Values estimated by a neural network for real and hypothetical materials:

We ran ML-r2SCAN on Zr6Sc2Pd5Rh in C2/m and found that its shear elastic modulus is 36.9 GPa.
We ran ML-r2SCAN+rVV10 on LaCoSn2Te in P4/mmm, no. 123 and found that its shear elastic modulus is 39.0 GPa.